ML estimates (not calculations):

The nitrogen vacancy (V<sub>N</sub>) in GaAlB<sub>6</sub>N<sub>8</sub> (Cm) was studied in ML-DD-RSH-CAM (remark: further charges may be stable), where its acceptor level (-/0) above E<sub>v</sub> equals 5.06 eV.
Within ML-r2SCAN with HSE06 band edges, Li on Be's site in Ag2BeGeS4 (I-4) (remark: further charges may be stable) is found to have an acceptor level (-/0) above E<sub>v</sub> of 0.21 eV.
Within ML-r2SCAN with HSE06 band edges, scandium incorporated on the carbon sublattice (Sc<sub>C</sub>) in C<sub>14</sub>H<sub>15</sub>ClN<sub>2</sub>O<sub>2</sub>S (P-1) (remark: further charges may be stable) is found to have an acceptor level (-/0) above E<sub>v</sub> of 2.99 eV.
Within ML-DFT-HSE06, nitrogen incorporated on the selenium sublattice (N<sub>Se</sub>) in SnCdAg<sub>2</sub>SeS<sub>3</sub> (Cm) (remark: further charges may be stable) is found to have an acceptor level (-/0) above E<sub>v</sub> of 0.55 eV.
Antisite lutetium on the tellurium sublattice (Lu<sub>Te</sub>) in LuLiTe<sub>2</sub> (P-3m1) was studied in ML-DD-RSH-CAM (remark: further charges may be stable), where its acceptor level (-/0) above E<sub>v</sub> equals 1.67 eV.
Bromine incorporated on the selenium sublattice (Br<sub>Se</sub>) in Ga<sub>2</sub>Se<sub>3</sub> (Cc) was studied in ML-r2SCAN with HSE06 band edges (remark: further charges may be stable), where its acceptor level (-/0) above E<sub>v</sub> equals 1.76 eV.
Within ML-r2SCAN+rVV10 with HSE06 band edges, lithium incorporated on the cadmium sublattice (Li<sub>Cd</sub>) in CdAs<sub>2</sub> (P4<sub>1</sub>2<sub>1</sub>2) (remark: further charges may be stable) is found to have an acceptor level (-/0) above E<sub>v</sub> of 0.04 eV.
Magnesium incorporated on the arsenic sublattice (Mg<sub>As</sub>) in As<sub>2</sub>Te<sub>3</sub> (C2/m) was studied in ML-r2SCAN+rVV10 with HSE06 band edges (remark: further charges may be stable), where its acceptor level (-/0) above E<sub>v</sub> equals 0.00 eV.
Within ML-r2SCAN with HSE06 band edges, nitrogen incorporated on the selenium sublattice (N<sub>Se</sub>) in Nb<sub>3</sub>AgZnSe<sub>9</sub> (P2<sub>1</sub>2<sub>1</sub>2<sub>1</sub>) (remark: further charges may be stable) is found to have an acceptor level (-/0) above E<sub>v</sub> of 0.19 eV.
Within ML-DFT-HSE06, nitrogen incorporated on the oxygen sublattice (N<sub>O</sub>) in Ruddlesden–Popper In<sub>2</sub>La<sub>2</sub>BaO<sub>7</sub> (remark: further charges may be stable) is found to have an acceptor level (-/0) above E<sub>v</sub> of 1.62 eV.
The hydrogen vacancy (V<sub>H</sub>) in TiZrO<sub>3</sub>·H<sub>2</sub>O (Pnma) was studied in ML-r2SCAN+rVV10 with HSE06 band edges (remark: further charges may be stable), where its acceptor level (-/0) above E<sub>v</sub> equals 0.87 eV.
Sulfur incorporated on the fluorine sublattice (S<sub>F</sub>) in YF<sub>3</sub> (P6<sub>3</sub>/m) was studied in ML-r2SCAN with HSE06 band edges (remark: further charges may be stable), where its acceptor level (-/0) above E<sub>v</sub> equals 5.44 eV.
Potassium incorporated on the tin sublattice (K<sub>Sn</sub>) in SnPtO<sub>4</sub> (Pmn2<sub>1</sub>) was studied in ML-DD-RSH-CAM (remark: further charges may be stable), where its acceptor level (-/0) above E<sub>v</sub> equals 1.23 eV.
Lithium incorporated on the magnesium sublattice (Li<sub>Mg</sub>) in ZnMgSe<sub>2</sub> (Pna2<sub>1</sub>) was studied in ML-r2SCAN+rVV10 with HSE06 band edges (remark: further charges may be stable), where its acceptor level (-/0) above E<sub>v</sub> equals 0.61 eV.
Nitrogen incorporated on the sulfur sublattice (N<sub>S</sub>) in MoWS<sub>4</sub> (P-3m1) was studied in ML-r2SCAN+rVV10 with HSE06 band edges (remark: further charges may be stable), where its acceptor level (-/0) above E<sub>v</sub> equals 0.17 eV.
Nitrogen incorporated on the sulfur sublattice (N<sub>S</sub>) in BaS<sub>3</sub> (P-42<sub>1</sub>m) was studied in ML-DD-RSH-CAM (remark: further charges may be stable), where its acceptor level (-/0) above E<sub>v</sub> equals 2.10 eV.
Within ML-r2SCAN with HSE06 band edges, Mn on Al's site in Al2O3 (Pbcn) (remark: further charges may be stable) is found to have an acceptor level (-/0) above E<sub>v</sub> of 4.11 eV.
Within ML-r2SCAN with HSE06 band edges, iron incorporated on the tin sublattice (Fe<sub>Sn</sub>) in SnAuSc (F-43m) (remark: further charges may be stable) is found to have an acceptor level (-/0) above E<sub>v</sub> of 0.04 eV.
Within ML-DFT-HSE06, Rb vacancy in Rb2Pd3Se4 (Fddd) (remark: further charges may be stable) is found to have an acceptor level (-/0) above E<sub>v</sub> of 0.17 eV.
Magnesium incorporated on the indium sublattice (Mg<sub>In</sub>) in In<sub>2</sub>SrSe<sub>4</sub> (Fddd) was studied in ML-DFT-HSE06 (remark: further charges may be stable), where its acceptor level (-/0) above E<sub>v</sub> equals 0.36 eV.
Within ML-r2SCAN+rVV10 with HSE06 band edges, tellurium incorporated on the arsenic sublattice (Te<sub>As</sub>) in InAsS<sub>4</sub> (I-4) (remark: further charges may be stable) is found to have an acceptor level (-/0) above E<sub>v</sub> of 1.80 eV.
Antisite rubidium on the mercury sublattice (Rb<sub>Hg</sub>) in HgRb<sub>2</sub>O<sub>2</sub> (I4/mmm) was studied in ML-DFT-HSE06 (remark: further charges may be stable), where its acceptor level (-/0) above E<sub>v</sub> equals 2.09 eV.
Within ML-r2SCAN with HSE06 band edges, C at the P position (CP) in rhombohedral tin gallium phosphide SnGaP₂ (#160) (remark: further charges may be stable) is found to have an acceptor level (-/0) above E<sub>v</sub> of 0.05 eV.
Within ML-DD-RSH-CAM, a hydrogen interstitial defect (H<sub>i</sub>) in leiteite ZnAs<sub>2</sub>O<sub>4</sub> (remark: further charges may be stable) is found to have an acceptor level (-/0) above E<sub>v</sub> of 4.51 eV.